Predictions of a model fitted to DFT for real and hypothetical materials (not calculations)

ML-r2SCAN+rVV10 predicts that In2Hg2ClF (Pmc21) has a predicted band gap of 0.00 eV.
ML-r2SCAN predicts that amorphous Si79Sr13Mg8 oxynitride with 12% N (remark: a learned potential made the glass) has a predicted band gap (tail states included) of 3.79 eV.
ML-r2SCAN+rVV10 gives the TiSi2(111) (C49 type)/V(110) interface (remark: this method failed a lab check) an interfacial work of separation of 4.35 J/m2.
ML-r2SCAN+U gives the V_{O}^× defect in NiMg3CuO5 (Cm) (O-rich limit) a ΔEf of 3.50 eV.